Mg2Au4Ga (C2/m) was studied in ML-r2SCAN, where its interband ε_2 at 0.5 eV equals 76. Within ML-r2SCAN+U, Cr(TeO₃)F (P2₁/c) is found to have a highest Γ-point LO phonon wavenumber of 822 cm-1. Na₅NpSe₅ (C2/m) was studied in ML-r2SCAN shifted to the HSE06 gap, where its refractive index at a wavelength of 589 nm equals 2.4. Ti₂NbHf (Cmcm) was studied in ML-r2SCAN, where its θ_Debye equals 281 K. Li5AsO (Ama2) was studied in ML-r2SCAN, where its C11 equals 104 GPa. C₂₀H₂₆Se₁₆Zn₂(1 0 0) surface (P1̄) (from the bulk band edges) was studied in ML-HSE06, where its E_vac − E_CBM equals 3.4 eV. Within ML-r2SCAN shifted to the HSE06 gap + SOC, Rb₄EuI₆ (R3̄c) is found to have an ordinary index n_o at 589 nm (E ⊥ c) of 1.8. Within ML-r2SCAN+rVV10, P63/mcm Mn5Ge3(0001) on Fm-3m CaF2(111), fit 3 is found to have a potential step due to the interface dipole of 0.8 eV. Within ML-r2SCAN, Mn3H5O (P-3m1) is found to have a density of states at the Fermi level of 0.18 per eV per atom. Within ML-r2SCAN, MnW₂₃N₄₈ (C222) is found to have a lowest plasmon energy ħω_pl of 6 eV. Ca₂MgSn₉ (P4/mmm) was studied in ML-r2SCAN+rVV10, where its interband ε_2 at 3 eV equals 6.9. Ba₃Cu₂Sb (P4/mmm) was studied in ML-r2SCAN, where its C11 equals 52 GPa.